Estimated by a model fitted to DFT

Within ML-HSE06, Ti on Hf's site next to interstitial H in monoclinic HfO2 is found to have a binding energy for Ti_Hf(-1) + H_i(-1) → Ti_Hf–H_i(-2) of -0.1 eV.